Estimates, from a fitted model

For each compound: ML-estimated bulk modulus B [GPa]; ML-estimated thermal conductivity [W/(cm K)]; ML-estimated linear thermal expansion coefficient [10⁻⁶/K]; ML-estimated Debye temperature [K]; ML-estimated fusion temperature [K]
CrSiTe2.85O0.15, 36.7, 0.0107, 11.9, 225, 1074
Ho4Co4Sn, 82, 0.0477, 11.5, 247, 1325
Y5Te7, 41.3, 0.0154, 12.0, 210, 1811
K9Sc3Zn2F22, 44.0, 0.0149, 21.9, 359, 1133
Mg0.99Mn0.01H2O2, 40.8, 0.157, 14.4, 576, 1013
CsPdBr3, 13.0, 0.0070, 34.0, 120, 772
Ca3Cr2(GeSe4)3, 40.8, 0.0100, 12.4, 227, 1159
SrNaF3, 55, 0.0286, 25.4, 391, 1306
SiPO4, 47.1, 0.065, 14.4, 538, 1039
NbOs, 273, 0.323, 6.6, 326, 2761
In2CoO4, 177, 0.078, 8.5, 421, 2100
LiPd2, 118, 0.71, 14.7, 290, 1357
Rh19W2, 274, 0.52, 8.1, 435, 2070
Si7Fe3, 165, 0.122, 8.8, 730, 1559
V0.1Ni0.9F3.5, 28.6, 0.0322, 18.5, 343, 722
RbCoAs, 26.3, 0.0390, 23.8, 184, 1079